Estimates for ideal, clean interfaces

{"compound": "cubic Laves phase YPt2(111)/antifluorite Li2O(111)", "method": "ML-predicted r2SCAN+rVV10", "remark": "this method failed a lab check: work of separation", "work of interfacial separation [J/m²]": 1.75}
{"compound": "cubic TaN(100)/tetragonal WSi2(110)", "method": "ML-predicted r2SCAN+rVV10", "work of interfacial separation [J/m²]": 3.19}
{"compound": "P63/mmc Zr3Al3C5(0001) on P63/mmc Re(10-11)", "method": "ML-predicted r2SCAN+rVV10", "work of interfacial separation [J/m²]": 3.61}
{"compound": "tetragonal Ti5Si4(100)/rhombohedral TlErS2(0001)", "method": "ML-predicted r2SCAN+rVV10", "remark": "this method failed a lab check: work of separation", "work of interfacial separation [J/m²]": 1.14}
{"compound": "Al3Sc(111) coating on ZrSi(210)", "method": "ML-predicted r2SCAN+rVV10", "remark": "this method has passed no lab check, and failed one on pairs that react", "work of separation (WoS) [J/m²]": 2.51}
{"compound": "L12 VIr3(111)/hexagonal La(0001)", "method": "ML-predicted r2SCAN+rVV10", "work of interfacial separation [J/m²]": 3.79}
{"compound": "Pnnm Pd2B(101) on Pca21 ZrO2(210)", "method": "ML-predicted r2SCAN+rVV10", "remark": "this method failed a lab check: work of separation", "work of interfacial separation [J/m²]": 1.77}
{"compound": "cubic YPd3(100)/trigonal Ti2O(01-11)", "method": "ML-predicted r2SCAN+rVV10", "work of interfacial separation [J/m²]": 3.6}
{"compound": "L12 NbRh3(110)/tetragonal CuAlSe2(110)", "method": "ML-predicted r2SCAN+rVV10", "remark": "this method failed a lab check: work of separation", "work of interfacial separation [J/m²]": 3.02}
{"compound": "rhombohedral RbLaSe2(0001)/monoclinic In6S7(001)", "method": "ML-predicted r2SCAN+rVV10", "work of interfacial separation [J/m²]": 0.24}
{"compound": "hexagonal SrAs(10-10)/rhombohedral NaInSe2(10-14)", "method": "ML-predicted r2SCAN+rVV10", "work of interfacial separation [J/m²]": 0.95}
{"compound": "MAX-phase V2GaC(0001)/cubic VH2(110)", "method": "ML-predicted r2SCAN+rVV10", "work of interfacial separation [J/m²]": 4.01}
{"compound": "A15 Cr3Si(100)/cubic BaSnO3(100)", "method": "ML-predicted r2SCAN+rVV10", "remark": "this method failed a lab check: work of separation", "work of interfacial separation [J/m²]": 2.5}
{"compound": "fcc Cu(110)/CsCl-type HoHg(111)", "method": "ML-predicted r2SCAN+rVV10", "work of interfacial separation [J/m²]": 2.78}
{"compound": "cubic PtAl(100)/tetragonal ZnSiAs2(100)", "method": "ML-predicted r2SCAN+rVV10", "remark": "this method failed a lab check: work of separation", "work of interfacial separation [J/m²]": 1.46}
{"compound": "tetragonal Ti5Te4(110)/orthorhombic InSbS3(001)", "method": "ML-predicted r2SCAN+rVV10", "remark": "this method failed a lab check: work of separation", "work of interfacial separation [J/m²]": 0.53}